Estimated by a model fitted to DFT

We ran surrogate r2SCAN+rVV10 on CuAu(101) deposited on polar orthorhombic hafnia-structured HfO2(100) (remark: this method failed a lab check: a work of adhesion's change between two substrates) and found that its work of separation W_sep is 0.9 J m-2.

When In(101) deposited on CaTiO3(100) is calculated with surrogate r2SCAN+rVV10 (remark: this method failed a lab check: a work of adhesion's change between two substrates), the work of separation W_sep is 0.61 J m-2.

When cubic BaMoO3(100)/tetragonal Cu2ZnSnSe4(100) is calculated with surrogate r2SCAN+rVV10 (remark: this method failed a lab check: work of separation), the work of separation W_sep is 1.15 J m-2.

When orthorhombic Pd3B(001)/cubic TlCl(110) is calculated with surrogate r2SCAN+rVV10 (remark: this method failed a lab check: work of separation), the work of separation W_sep is 0.99 J m-2.

We ran surrogate r2SCAN+rVV10 on cubic Ta(100)/orthorhombic Sc2S3(001) (remark: this method failed a lab check: work of separation) and found that its work of separation W_sep is 1.81 J m-2.

When cubic YPd3(100)/cubic ThSe(100) is calculated with surrogate r2SCAN+rVV10, the work of separation W_sep is 2.83 J m-2.

We ran surrogate r2SCAN+rVV10 on Fm-3m ScN(100) on P63/mmc CuScO2(10-10) and found that its work of separation W_sep is 1.26 J m-2.

When tetragonal BaNb7O9(001)/hexagonal BN(0001) is calculated with surrogate r2SCAN+rVV10 (remark: this method failed a lab check: work of separation), the work of separation W_sep is 0.57 J m-2.

When monoclinic Ni3Sn4(20-1)/tetragonal Mn2Au(001) is calculated with surrogate r2SCAN+rVV10, the work of separation W_sep is 2.78 J m-2.

We ran surrogate r2SCAN+rVV10 on orthorhombic Ru5Si3(010)/monoclinic As2Te3(100) (remark: this method failed a lab check: work of separation) and found that its work of separation W_sep is 1.56 J m-2.

We ran surrogate r2SCAN+rVV10 on trigonal Co2AlSi2(0001)/orthorhombic SrY2O4(100) (remark: this method failed a lab check: work of separation) and found that its work of separation W_sep is 1.09 J m-2.

When hexagonal Ta3AlC2(0001)/cubic Ba3SnO(100) is calculated with surrogate r2SCAN+rVV10, the work of separation W_sep is 2.04 J m-2.

When cubic Co(100)/monoclinic CoGe(110) is calculated with surrogate r2SCAN+rVV10, the work of separation W_sep is 3.73 J m-2.

When Ir(111) on Si3N4(0001) (β-silicon nitride structure) is calculated with surrogate r2SCAN+rVV10 (remark: this method failed its lab check), the work of separation W_sep is 2.88 J m-2.

When P63/mmc Dy(0001) on Cmcm ZrSi(001) is calculated with surrogate r2SCAN+rVV10, the work of separation W_sep is 2.77 J m-2.

We ran surrogate r2SCAN+rVV10 on hexagonal SrPd5(11-21)/monoclinic MgV2O6(001) (remark: this method failed a lab check: work of separation) and found that its work of separation W_sep is 1.22 J m-2.

We ran surrogate r2SCAN+rVV10 on TiSi2(021) [Cmcm]/tetragonal Pa(101) and found that its work of separation W_sep is 3.42 J m-2.

When cubic ZnCr2O4(100)/cubic KH(100) is calculated with surrogate r2SCAN+rVV10, the work of separation W_sep is 1.37 J m-2.

When Pm-3m LaPb3(111) on P-3m1 Ni2In3(0001) is calculated with surrogate r2SCAN+rVV10, the work of separation W_sep is 1.44 J m-2.

We ran surrogate r2SCAN+rVV10 on cubic ThN(100)/orthorhombic Cu2GeTe3(101) and found that its work of separation W_sep is 1.73 J m-2.

When tetragonal In(101)/cubic NiO(100) is calculated with surrogate r2SCAN+rVV10 (remark: this method failed a lab check: work of separation), the work of separation W_sep is 0.73 J m-2.

We ran surrogate r2SCAN+rVV10 on tetragonal Pt2Si(112)/tetragonal GeO2(110) (remark: this method failed a lab check: work of separation) and found that its work of separation W_sep is 0.88 J m-2.

When cubic V(110)/tetragonal ThCl4(101) is calculated with surrogate r2SCAN+rVV10 (remark: this method failed a lab check: work of separation), the work of separation W_sep is 1.1 J m-2.

We ran surrogate r2SCAN+rVV10 on cubic VRh3(110)/hexagonal Ru(0001) and found that its work of separation W_sep is 4.81 J m-2.

We ran surrogate r2SCAN+rVV10 on cubic NdHg(111)/orthorhombic IrSi(010) and found that its work of separation W_sep is 3.03 J m-2.

We ran surrogate r2SCAN+rVV10 on F-43m BeSe(111)A on Fm-3m Cs2SnCl6(111) and found that its work of separation W_sep is 0.42 J m-2.

When cubic Li2O(111)/cubic GaSb(111)B is calculated with surrogate r2SCAN+rVV10, the work of separation W_sep is 0.56 J m-2.

When orthorhombic Pt2Ge3(100)/tetragonal MoB(001) is calculated with surrogate r2SCAN+rVV10, the work of separation W_sep is 2.87 J m-2.

We ran surrogate r2SCAN+rVV10 on hexagonal Cd(10-10)/cubic CoSi2(111) and found that its work of separation W_sep is 1.59 J m-2.

When Fm-3m CoSi2(111) on C2/c GdNbO4(110) is calculated with surrogate r2SCAN+rVV10 (remark: this method failed a lab check: work of separation), the work of separation W_sep is 0.93 J m-2.

We ran surrogate r2SCAN+rVV10 on I4/mcm CuAl2(110) on I-42d AgInS2(110) (remark: this method failed a lab check: work of separation) and found that its work of separation W_sep is 1.29 J m-2.

When Cmc21 SrBi2Ta2O9(100) on R-3m CaCN2(01-12) is calculated with surrogate r2SCAN+rVV10, the work of separation W_sep is 0.98 J m-2.